# Surrogate-model predictions for real and hypothetical materials (not simulated directly)

Sr5Al5Fe6Mo4 (Cmm2) by ML-r2SCAN -> ε2 at 633 nm 19
La3Rh2Zn2P4 (P-3m1) by ML-r2SCAN -> ε2 at 633 nm 12
Sr2Rh5B4 (Fmmm) by ML-r2SCAN -> ε2 at 633 nm 18
Al2TaRh (P4/mmm) by ML-r2SCAN -> ε2 at 633 nm 23